At the ML-r²SCAN+rVV10 shifted to the HSE06 gap level, Na2Tl3Br5 in C2/m shows a static electronic birefringence of 0.06.
At the ML-r²SCAN+U+rVV10 shifted to the HSE06 gap level, Bi2CoO3(SeO4) in Pbcm shows a static electronic birefringence of 0.06.
According to ML-r²SCAN+U shifted to the HSE06 gap, DyCrO4 in I4122 has a static electronic birefringence of 0.19.
According to ML-r²SCAN+U shifted to the HSE06 gap, Li2MnRuO6 in C2 has a static electronic birefringence of 0.6.
According to ML-r²SCAN shifted to the HSE06 gap, KSr2BiTi4O12 in P4mm has a static electronic birefringence of 0.022.
At the ML-r²SCAN+U+rVV10 shifted to the HSE06 gap level, MnInF4 in P-1 shows a static electronic birefringence of 0.16.
At the ML-r²SCAN+rVV10 shifted to the HSE06 gap level, Tl2LaThS4 in P2/m shows a static electronic birefringence of 0.10.
At the ML-r²SCAN shifted to the HSE06 gap level, Li3PrP2 in P-3m1 shows a static electronic birefringence of 0.05.
According to ML-r²SCAN shifted to the HSE06 gap, Ca22Nb10O47 in P1 has a static electronic birefringence of 0.026.
According to ML-r²SCAN shifted to the HSE06 gap, Rb2MgPd2O6 in C2/m has a static electronic birefringence of 0.3.
According to ML-r²SCAN shifted to the HSE06 gap, LiBa4AgO8 in Cmmm has a static electronic birefringence of 0.21.
At the ML-r²SCAN+rVV10 shifted to the HSE06 gap level, TlAuI6 in P-1 shows a static electronic birefringence of 0.7.